Estimates, from a fitted model

Columns: ML-estimated band gap [eV]; ML-estimated linear thermal expansion coefficient [×10⁻⁶ K⁻¹]; ML-estimated heat of formation [eV/atom]; ML-estimated Debye temperature θ_D [K]
Cu$_6$Ir$_6$O$_{24}$H$_{12}$, 1.48, 10.0, -0.92, 330
Al$_{0.26}$Ga$_{0.74}$As, 1.75, 6.0, -0.47, 350
H$_8$Hf$_{0.2}$Pb$_{0.8}$O$_6$, 3.90, 22.9, -1.11, 310
EuLiSb$_{0.03}$P$_{0.97}$Se$_4$, 1.95, 17.3, -1.11, 190
Mn$_{0.1}$Cd$_{0.9}$I$_2$, 3.34, 24.3, -0.70, 120
KCdBO3, 3.85, 14.9, -2.12, 330
Ba$_3$P$_3$Cl$_{0.96}$Br$_{0.04}$O$_{10}$, 6.93, 17.5, -3.09, 350
Li$_3$AsSe$_4$, 1.84, 20.7, -0.81, 210